Values estimated by a neural network for known or invented materials (not calculations)

The (001) surface of Mg8Ag7Sb (space group P4/mmm) was studied in an ML model of the study of adsorption in HSE06 (starting from r2SCAN's structures), where its adsorption energy of S by HSE06 equals -0.94 eV.
A (10-11) slab of Ta2CS (space group #194) was studied in ML-DFT (r2SCAN), where its adsorption energy of O by r2SCAN equals -2.09 eV.
Within ML-RPBE, a (010) slab of Ti3Ag2Zr4 (space group #65) is found to have an adsorption energy of CO by RPBE of -3.09 eV.
Within ML-DFT (r2SCAN), a (011) slab of La6CoRh2 (space group #14) is found to have an adsorption energy of F by r2SCAN of -3.19 eV.
The (100) surface of Pd6BiSb (space group Pmma) was studied in an ML model of the study of adsorption in HSE06 (starting from r2SCAN's structures), where its adsorption energy of H by HSE06 equals -0.49 eV.
A (310) slab of Ti3W2O12 (space group #60) was studied in ML-DFT (r2SCAN), where its adsorption energy of F by r2SCAN equals 1.11 eV.
Within an ML model of the study of adsorption in HSE06+D4 (starting from r2SCAN's structures), a (101) slab of LaNiSi (space group #62) is found to have an adsorption energy of OH by HSE06+D4 of -1.81 eV.
Within an ML model of the study of adsorption in HSE06+D4 (starting from r2SCAN's structures), the (102) surface of TlGaTe2 (space group I-42d) is found to have an adsorption energy of CO by HSE06+D4 of -0.23 eV.